Ta$_{2}$Ni (#164) was studied in ML-r²SCAN, where its enthalpy of formation equals -0.1 eV atom⁻¹. Tl$_{10}$In$_{3}$Sb$_{9}$Pt$_{2}$Se$_{6}$ (#9) was studied in ML-r2SCAN+rVV10, where its enthalpy of formation equals -0.3 eV atom⁻¹. Within ML-r²SCAN, Ni$_{2}$Th$_{7}$O$_{12}$ (#164) is found to have an enthalpy of formation of -3.5 eV atom⁻¹. Within ML-HSE06+D3, PdAl2Sb4 (I4/m) is found to have an enthalpy of formation of -0.2 eV atom⁻¹. La$_{7}$Nb$_{9}$Cu$_{2}$B$_{29}$ (#1) was studied in ML-r²SCAN, where its enthalpy of formation equals -0.6 eV atom⁻¹. Within ML-r²SCAN, Ti$_{3}$VCo$_{4}$ (#123) is found to have an enthalpy of formation of -0.3 eV atom⁻¹. Within ML-r²SCAN, ZrPd$_{2}$ (#141) is found to have an enthalpy of formation of -0.8 eV atom⁻¹. Within ML-r2SCAN+rVV10, Sr5CaSe6 (C2/m) is found to have an enthalpy of formation of -2.4 eV atom⁻¹. Within ML-r²SCAN, Li$_{2}$BeF$_{4}$ (#63) is found to have an enthalpy of formation of -3.3 eV atom⁻¹. Ag$_{4}$SO$_{4}$ (#121) was studied in ML-r²SCAN, where its enthalpy of formation equals -0.7 eV atom⁻¹. Within ML-r²SCAN, Nb$_{4}$As (#129) is found to have an enthalpy of formation of -0.3 eV atom⁻¹. Within ML-r²SCAN, Sr$_{6}$Mg$_{2}$Al$_{6}$AgPd (#160) is found to have an enthalpy of formation of -0.3 eV atom⁻¹. AgPdIrO$_{4}$ (#74) was studied in ML-r²SCAN, where its enthalpy of formation equals -0.6 eV atom⁻¹. Pd$_{3}$Ga$_{4}$Ge$_{3}$ (#155) was studied in ML-r²SCAN, where its enthalpy of formation equals -0.3 eV atom⁻¹. Rb2NaAlF6 (Fm-3m) was studied in ML-r²SCAN, where its enthalpy of formation equals -3.5 eV atom⁻¹. Within ML-r²SCAN, Ta$_{15}$TiNb$_{7}$VAs$_{28}$ (#8) is found to have an enthalpy of formation of -0.6 eV atom⁻¹.